# Predictions of a model fitted to DFT for known or invented materials (not simulated directly)

hexagonal NiSb(101̄1)/cubic TiN(100) stack by ML-r2SCAN+rVV10 (remark: this method failed a lab check) -> work of separation 1.87 J/m^2
Au₉Si in Cmmm, #65 by ML-r2SCAN -> shear modulus G 16.2 GPa
LaY3S6 in Ia-3, La migration by the interstitial mechanism, charge: 3, path: the easiest by ML-HSE06 on a learned potential's paths -> migration barrier 1.29 eV
In₄SnTe₇ in Pmm2, #25 by ML-r2SCAN+rVV10 -> conduction-band effective mass 0.37 m_e
Pt₂Sn₃/GaN(101̄0) Schottky contact by ML-r2SCAN with HSE06 band edges (remark: this method failed a lab check) -> ΦBn 1.25 eV
Sn3Te in R-3m by ML-r2SCAN+rVV10 -> estimated energy gap 0.00 eV
Zr₁₂ZnCu₈As₃ in P6₃mc, #186 by ML-r2SCAN -> electron-phonon resistivity at 300 K 203 micro-ohm cm
La₃Ce₃TeS₂O₆ in P1̄, #2 by ML-r2SCAN -> bulk modulus B 82 GPa
In0.0625Ga0.9375As0.75P0.25/Hg0.6875Cd0.1875Mg0.125Te0.875Se0.125 on ZnTe(001) by ML-HSE06+SOC (remark: this method failed a lab check) -> electron barrier from In₀.₀₆₂₅Ga₀.₉₃₇₅As₀.₇₅P₀.₂₅ into Hg₀.₆₈₇₅Cd₀.₁₈₇₅Mg₀.₁₂₅Te₀.₈₇₅Se₀.₁₂₅ -0.10 eV
Ga₀.₁₈₇₅In₀.₈₁₂₅As/Al₀.₀₆₂₅In₀.₉₃₇₅As grown on GaAs(001) by ML-HSE06+SOC (remark: this method failed a lab check) -> electron barrier from In₀.₈₁₂₅Ga₀.₁₈₇₅As into In₀.₉₃₇₅Al₀.₀₆₂₅As 0.05 eV
Ca₄Y₄ICl₃O₂₄ in P2₁, #4 by ML-r2SCAN -> E_f -2.07 eV per atom
NbPtP₂ in Pbcn, #60 by ML-r2SCAN+rVV10 -> E_f -0.75 eV per atom
yttrium antimonide (YSb) in P6̄m2, #187, (202̄1) face by ML-r2SCAN -> γ_surf 0.80 J/m^2
BiRhS in P2₁3, #198, point defect Br_S by ML-HSE06 (remark: further charges may be stable) -> donor level (1+/0) above Ev 0.90 eV
amorphous Si₀.₆₅La₀.₂₉Zr₀.₀₆O₁.₂₁N₀.₄₃ by an ML model of a learned potential -> density ρ 4.05 g/cc
Ba₈Bi₄O₃ in I4/mmm, #139 by ML-PBEsol -> electron-phonon resistivity at 300 K 108 micro-ohm cm